Properties predicted by machine learning for materials that may not exist

We ran ML-HSE06 on C2 K2 S5 (space group Aea2, orthorhombic) and found that its formation energy from the elements is -0.45 eV/atom. We ran ML-r²SCAN+rVV10 on As5 Mo1 Sc3 (space group P4bm, tetragonal) and found that its formation energy from the elements is -0.95 eV/atom. When Bi2 Br18 In1 La3 Sn3 (space group P$\bar{1}$, triclinic) is calculated with ML-r²SCAN+rVV10, the formation energy from the elements is -1.36 eV/atom. When K2Sc2SnO6 (space group C2/m) is calculated with ML-r²SCAN, the formation energy from the elements is -2.75 eV/atom.